Estimates for ideal, clean interfaces

crystal	method	remark	work of separation [J m⁻²]
K(110) on LiYF4(112) (scheelite structure)	surrogate r2SCAN+rVV10	this method failed a lab check: a work of adhesion's change between two substrates	0.41
CuS2(110) [Pa-3] deposited on Pt3Si(10-1) [C2/m]	surrogate r2SCAN+rVV10	-	1.67
Pnnm Ti2Se(100) on P-3m1 CaZn2As2(0001)	surrogate r2SCAN+rVV10	this method failed a lab check: work of separation	1.91
NiSi2(110) [Fm-3m] deposited on NbTe4(110) [P4/mcc]	surrogate r2SCAN+rVV10	-	0.71